A machine-learned model estimated all of the following values to approximate the stated functional; they are not calculations or measurements. Some random noise has been added.

For the nearest-neighbour pair of a single B interstitial and Ag at a site normally held by Mg in MgO, we find the estimated HSE06 binding energy (neutral pair relative to its separate neutral parts, positive if bound) to be 5.4 eV.
For B at an interstitial site and Ba substituting for Ti on neighbouring sites in anatase TiO2, we find the estimated HSE06 neutral-state binding energy to be about 5.33 eV.
Q: What is the estimated HSE06 pair binding energy for the first-neighbour pair formed by Ag at an interstitial site and a single Na interstitial in monoclinic ZrO2 (remark: all defects neutral)? A: 0.7 eV.
This section concerns a single Ni interstitial next to Pt occupying one Zn site in zinc-blende ZnTe, whose binding energy (cost of moving the two defects far apart, all species neutral) in estimated HSE06 is 1.2 eV.
The complex binding energy (sum of the two neutral formation energies minus that of the neutral pair) obtained with estimated HSE06 for a substitutional In atom as a nearest neighbour of a substitutional Fe atom in C (Fd-3m) is about 2.5 eV.
Estimated HSE06 binding energy (neutral pair relative to its separate neutral parts, positive if bound) for the Ta interstitial adjacent to Au at an interstitial site in θ-Al2O3: 2.1 eV.
If you need the neutral-state binding energy for C (Fd-3m) with an extra Sc atom between lattice sites sitting right next to Ca occupying one C site, estimated HSE06 gives 8.22 eV.
